Task: estimate the ML-r2SCAN+rVV10 result for single-layer SnO contacted by ZrSiTe.
Answer: Wad (unrelaxed) 0.39 J/m²